{"compound": "gallium arsenide", "space_group": "F-43m, no. 216", "system": "iron at the gallium position, growth conditions giving the lowest defect formation energy", "method": "ML-r²SCAN with HSE06 band edges", "remark": "further charges may be stable", "formation energy for E_F in the middle of the band gap [eV]": 0.92}